Task: estimate the ML-r²SCAN result for Sr2Hf3 (C2/m).
Answer: density ρ 7.34 g/cm³